| Formula | Symmetry | Method | Estimated absorption onset relative to the band gap [eV] |
|---|---|---|---|
| MnBiInCl6 | P-31c, #163 | ML-r2SCAN+rVV10 shifted to the HSE06 gap | 0.136 |
| Rb3GaTeS9 | Cmce, #64 | ML-r2SCAN+rVV10 shifted to the HSE06 gap | 0.140 |
| K4TaNb3B8O24 | R-3, #148 | ML-r2SCAN shifted to the HSE06 gap | 0.116 |
| CsYZnSe3 | Cmcm, #63 | ML-r2SCAN+rVV10 shifted to the HSE06 gap | 0.136 |
| KInPbF6 | P312 | ML-r2SCAN shifted to the HSE06 gap | 0.264 |
| K2MgCl4F2 | C2/m, #12 | ML-r2SCAN+U shifted to the HSE06 gap | 0.282 |
| Sr2(OH)2IBr | P3m1 | ML-r2SCAN shifted to the HSE06 gap | 0.696 |
| C11H13F2N3OPt | P-1, #2 | ML-r2SCAN+rVV10 shifted to the HSE06 gap | 0.073 |
| CsNa2Sn2Cl7 | Imm2, #44 | ML-r2SCAN+rVV10 shifted to the HSE06 gap | 0.017 |
| BaCu2(BO3)2 | I-42m, #121 | ML-r2SCAN shifted to the HSE06 gap | 0.144 |
| rhenium tetrafluoride | P2_12_12_1, #19 | ML-r2SCAN+rVV10 shifted to the HSE06 gap | 0.032 |
| Fr2KGeF6 | I4/mmm, #139 | ML-r2SCAN shifted to the HSE06 gap | 0.649 |
| Ba4SiI4 | C2/m | ML-r2SCAN+rVV10 shifted to the HSE06 gap | 0.085 |
| Ca2ClF3 | R-3 | ML-r2SCAN shifted to the HSE06 gap | 0.116 |
| C16H14F2Ba2O2 | P-1, #2 | ML-r2SCAN+rVV10 shifted to the HSE06 gap | 0.078 |
| Sr3Sb4PbCl4O8 | Fddd, #70 | ML-r2SCAN shifted to the HSE06 gap | 0.341 |